However they are worded, all statements below give machine-learned estimates of the named method's results, not calculations or measurements. Some random noise has been added.

Our surrogate r²SCAN estimate of the segregation energy (negative when the best interface site is more stable than a site inside the semiconductor) for substitutional nitrogen on the Si site located at the Si(110)/VN boundary (remark: an idealized interface) is -2.3 eV.
For reference, the surrogate r²SCAN dopant segregation energy for an interstitial sulfur atom in the interfacial region of EuSi2 (ThSi2 type)/Si(110) (remark: an idealized interface) is -4.39 eV.
We consider the tungsten interstitial at an interface site in the Pt3Si/SiGe(100) stack (remark: an idealized interface), for which the surrogate r²SCAN segregation energy (minimum dopant energy over interface sites minus its energy within the semiconductor) is -3.2 eV.
At the surrogate r²SCAN level, the segregation energy (final minus initial energy as the dopant leaves the semiconductor interior for the best interface site) for an interstitial fluorine atom at the boundary between Si(110) and a film of GdSi (FeB type) (remark: an idealized interface) is about -3.6 eV.
The predicted interfacial segregation energy (energy at the preferred interface site, taking the semiconductor interior as zero) for the Pd (fcc)/Si(100) interface with substitutional bismuth on the Si site (remark: an idealized interface), using surrogate r²SCAN, is -1.53 eV.
The short answer is that the surrogate r²SCAN segregation energy (energy change on moving the dopant from inside the semiconductor to its most stable interface site) for a-TaYO4 on Si(100) with substitutional sulfur at the interface (remark: an idealized interface; a learned potential made the glass) is -1.2 eV.
Density functional theory with surrogate r²SCAN puts the segregation energy (best interface site versus semiconductor bulk, negative values favour pile-up) for Ga (α-gallium) on Si(111) with nitrogen occupying one Si site at the interface (remark: an idealized interface) at -1.4 eV.
The surrogate r²SCAN number for the best-site segregation energy (interface minus semiconductor interior) of a single chromium interstitial at the Au (fcc)/Ge(110) interface (remark: an idealized interface) is about -2.0 eV.
Based on surrogate r²SCAN, the segregation energy (dopant energy at the best interface site minus that inside the semiconductor) for an interface between W (bcc) and SiGe(100) containing the cobalt interstitial (remark: an idealized interface) is estimated at -2.09 eV.
Surrogate r²SCAN | the nitrogen-on-Si substitution at the boundary between SiGe(110) and a film of ZrGe (FeB type) (remark: an idealized interface) | energy of segregation (dopant at the optimal interface site minus dopant in the semiconductor) | -2.4 eV
For the dopant segregation energy (positive if the dopant prefers the semiconductor interior to every interface site) for the ScCu/Si(100) interface with substitutional beryllium on the Si site (remark: an idealized interface), the surrogate r²SCAN value is -2.4 eV.
According to surrogate r²SCAN, the interface segregation energy (lowest-energy interface site minus semiconductor bulk site) for bismuth on a host lattice site where PtGe2 (CaCl2 type) meets Ge(111) (remark: an idealized interface) equals -1.0 eV.
Checked the surrogate r²SCAN best-site segregation energy (interface minus semiconductor interior) for interstitial chromium at the plane of contact between V3Si (A15) and Si(110) (remark: an idealized interface) and got -2.2 eV.
If surrogate r²SCAN is used for one lithium atom in an interstitial position at the plane of contact between a-Nb2O5 and Si(100) (remark: an idealized interface; a learned potential made the glass), the resulting energy of segregation (dopant at the optimal interface site minus dopant in the semiconductor) is about -2.0 eV.
